Neural-network predictions for real and hypothetical materials:

When a (010)-oriented Ag3AsS4 surface (Pmn2_1) is calculated with ML-RPBE, the RPBE adsorption energy of C is 4.4 eV.
When gold in copper at 400 K is calculated with ML-r2SCAN, the grain-boundary segregation free energy ΔG_seg is -0.3 eV.
We ran ML-r²SCAN+U on the neutral Ba vacancy (VBa) in barium bismuth cobalt oxide (BaBiCoO4) (P-1) (in the barium-rich limit) and found that its formation energy is 8.9 eV.
When SmSeO3F (P2_1/c) is calculated with ML-r2SCAN, the hole eff. mass is 3 m₀.
We ran ML-HSE06 on the Sr-Bi compound Sr5Bi2 (C2/c) and found that its predicted electronic band gap is 0.0 eV.
We ran ML-r2SCAN on a stack with a mixed oxide of radium (75%) and uranium (25%) between amorphous SiO2 and amorphous HfO2 (remark: a learned potential made the glass; this method failed a lab check; the HfO2 is largely crystalline) and found that its threshold-voltage change (ΔV_TH) is -0.77 V.
We ran ML-r2SCAN on Si at infinite dilution in Rh (Fm-3m) and found that its E_sol relative to the pure solute element is -1.6 eV.
We ran ML-r²SCAN+rVV10 with HSE06 band edges on cubic Si(111) with a tetragonal AgLaOS(001) overlayer, coincidence cell 3 and found that its valence band discontinuity ΔE_v (positive if higher in AgLaOS) is -0.4 eV.
We ran ML-r²SCAN+rVV10 with HSE06 band edges on tetragonal SnO2(110) with a cubic NaF(100) overlayer and found that its valence band discontinuity ΔE_v (positive if higher in NaF) is -1.8 eV.
When the (101) surface of In3HgP6Pd2 (P1) is calculated with ML-r²SCAN+rVV10, the vacuum work function is 4.8 eV.
We ran ML-HSE06 on a learned potential's paths on Mn vacancy hopping in magnesium nickel manganese oxide (Mg30NiMnO32) (P4/mmm) (ion charge: 2, path: the easiest) and found that its E_mig is 2.7 eV.
When the interface of Si with Si0.625Ge0.34375Sn0.03125, pseudomorphic on Si(110) is calculated with ML-HSE06 with spin–orbit coupling (remark: this method failed a lab check), the conduction band discontinuity ΔE_c (positive if higher in Si0.625Ge0.34375Sn0.03125) is 0.0 eV.
When neodymium gold germanide (Nd2Au3Ge5) (Ibam) is calculated with ML-r2SCAN (remark: 4f levels left out), the predicted electronic band gap is 0.0 eV.
When the interface of CaSnO3 with PbZr0.5Ti0.5O3, pseudomorphic on CaTiO3(001) is calculated with an ML model of a dielectric-dependent hybrid with spin–orbit coupling (remark: this method failed a lab check), the conduction band discontinuity ΔE_c (positive if higher in PbZr0.5Ti0.5O3) is -0.5 eV.
We ran ML-r2SCAN on the (0001) surface of Sc4SiB4Fe (P-6m2) and found that its vacuum work function is 4.3 eV.
We ran ML-HSE06 on sodium lanthanum arsenide (Na2LaAs6) (Pa-3) and found that its predicted electronic band gap is 0.5 eV.
When the (010) face of neodymium zirconium nitride (Nd2Zr3N3) (P2/c) is calculated with ML-r2SCAN, the vacuum work function is 2.8 eV.
When C32H30Ni2V2S10 (P-1) is calculated with ML-HSE06, the predicted electronic band gap is 1.2 eV.
When V4CrPt5 (P4/mmm) is calculated with ML-r2SCAN, the Drude plasma frequency is 3.8 eV.
When the K-Cu-Mn compound KCuMn6 (P4/mmm) is calculated with ML-r2SCAN, the compression modulus is 38 GPa.
When ThAs8O18 (C2/c) is calculated with ML-r2SCAN, the ε_∞ is 3.5.
We ran ML-r²SCAN+rVV10 on fluorite ThO2(111) covered by orthorhombic PtSi(101) (remark: this method failed a lab check) and found that its work of separation is 1.1 J m⁻².
When thallium yttrium molybdenum oxide (TlYMo2O8) (P-3m1) is calculated with ML-r²SCAN+U, the predicted electronic band gap is 4.2 eV.
We ran an ML model of a dielectric-dependent hybrid with spin–orbit coupling on the interface of YScO3 with LaAl0.5Sc0.5O3, pseudomorphic on NdGaO3(001) (remark: this method failed a lab check) and found that its conduction band discontinuity ΔE_c (positive if higher in LaAl0.5Sc0.5O3) is -0.5 eV.
When the interface of GaAs with Zn0.6875Cd0.3125Se0.5625Te0.4375, pseudomorphic on GaAs(001) is calculated with ML-HSE06 with spin–orbit coupling (remark: this method failed a lab check), the valence band discontinuity ΔE_v (positive if higher in GaAs) is 0.1 eV.
We ran ML-DD-RSH-CAM on a Zr substitutional on Sc (ZrSc) in cesium scandium molybdenum oxide (CsScMo2O8) (P-3m1) (remark: further charges may be stable) and found that its E(+1/0) - E_VBM is 5.6 eV.
We ran ML-r2SCAN on Ca2LaZn3 (Cmmm) and found that its predicted electronic band gap is 0.0 eV.
When the interface of CaHf0.75Sn0.25O3 with KNbO3, pseudomorphic on Sr0.5Ca0.5Zr0.75Ti0.25O3(001) is calculated with an ML model of a dielectric-dependent hybrid with spin–orbit coupling (remark: this method failed a lab check), the valence band discontinuity ΔE_v (positive if higher in CaHf0.75Sn0.25O3) is -0.6 eV.
We ran ML-r²SCAN+rVV10 on La/In site exchange in lanthanum indium bismuth telluride (La5In7Bi3Te13) (I4/mcm) (charge: 0) and found that its E_f (close antisite pair) is 0.7 eV.
When indium rhodium oxide (In2Rh4O9) (P321) (temperature: 300) is calculated with ML-r2SCAN, the κ_L (avg., isotopically pure, 300 K, r2SCAN-BTE) is 14 W m⁻¹ K⁻¹.
We ran ML-r²SCAN+rVV10 with HSE06 band edges on Al(110)/1L-WSSe (S side down) (remark: this method failed a lab check) and found that its n-type Schottky barrier is 0.3 eV.
We ran ML-r2SCAN on ZrCr2 on an AlGaAs2(001) substrate and found that its interface energy E_int is 0.0 J m⁻².